Machine-learning estimates, not calculations

According to estimated HSE06, a complex of substitutional gallium on the carbon sublattice and substitutional silicon on the carbon sublattice in 4H-SiC (P63mc) has a binding energy for Ga_C(+1) + Si_C(0) → Ga_C–Si_C(+1) of 0.93 eV. According to surrogate HSE06, a complex of a single Al atom replacing Hf and an extra O atom between lattice sites at nearest-neighbour separation in m-HfO2 has a binding energy associated with Al_Hf(-1) + O_i(-2) → Al_Hf–O_i(-3) of 0.03 eV.